GaN(000$\bar{1}$) with a HfSi overlayer by ML-r²SCAN with HSE06 band edges (remark: this method failed a lab check) → n-SBH 0.50 eV